Machine-learning estimates, not calculations

Formula  Symmetry  System  Functional  Remark  Result
monoclinic HfO2  -  substitutional boron on the hafnium sublattice paired with indium at a hafnium site  ML-predicted HSE06  -  binding energy for B_Hf(+1) + In_Hf(-1) → B_Hf–In_Hf(0) 1.26 eV
3C-SiC  -  interstitial O atom adjacent to one B atom in place of a host Si atom  ML-predicted HSE06  -  charge-conserving binding energy for B_Si(0) + O_i(+1) → B_Si–O_i(+1) 1.88 eV
2H-AlN  -  As on N's site next to W on Al's site  ML-HSE06  shallow levels aren't counted  transition level below conduction band (+1/0) 1.75 eV
bixbyite In2O3  -  complex of a hafnium atom occupying an indium site and tellurium at an oxygen site  estimated HSE06  shallow levels aren't counted  ε(+3/+1) above the valence band maximum 1.01 eV
silicon  -  Mn_i-O_i complex  ML-HSE06  -  binding energy (positive if they attract) (Fermi level at mid-gap) 0.83 eV
alpha-Al2O3  R-3c  Be_Al-Nb_Al pair  ML-estimated HSE06  -  fixed-charge binding energy for Be_Al(0) + Nb_Al(+2) → Be_Al–Nb_Al(+2) 0.39 eV
m-ZrO2  -  Nb_Zr substitutional defect with interstitial Cl as its nearest neighbour  ML-HSE06  -  neutral-state association energy 0.66 eV
HfZrO4  Pc  Cd-on-Hf substitution immediately neighbouring W substituting for Hf, an ordered alloy  ML-estimated HSE06  -  binding energy of the pair in charge state -5 -0.58 eV
β-Ga2O3  -  nearest-neighbour configuration of the Mg_Ga substitutional defect and a single Mo atom replacing Ga  ML-predicted HSE06  -  binding energy of the pair in charge state -1 0.02 eV